Estimated by a model fitted to DFT

{"compound": "corundum aluminum(III) oxide", "system": "S diffusing interstitially, charge state 0", "method": "ML-estimated r2SCAN", "migration barrier [eV]": 1.46}
{"compound": "anatase titanium(IV) oxide", "system": "Mo diffusing interstitially, charge state +3", "method": "ML-r2SCAN", "migration barrier [eV]": 1.53}
{"compound": "gallium mononitride (GaN)", "system": "Mn diffusing interstitially, charge state +1", "method": "ML-estimated r2SCAN", "migration barrier [eV]": 1.2}
{"compound": "ZnO", "space_group": "P63mc", "system": "Sc migration by the interstitial mechanism, wurtzite, charge +3", "method": "ML-HSE06", "migration barrier [eV]": 1.16}